Surrogate-model predictions

## YZn(100) (Pm-3m) deposited on PtS(001) (P42/mmc)
surrogate r²SCAN+rVV10 results
remark: this method failed a lab check: work of separation
interfacial work of separation: 3.84 J m⁻²

## In(001) (I4/mmm) deposited on La2O2Te(103) (I4/mmm)
surrogate r²SCAN+rVV10 results
remark: this method failed a lab check: work of separation
interfacial work of separation: 0.63 J m⁻²